# Neural-network predictions for materials that may not exist (not first-principles results)

Ac₃In₄Co₄Ge₄B (space group Imm2, No. 44) by ML-r²SCAN => resistivity times mean free path along best axis 27.6 ×10⁻¹⁶ Ω m²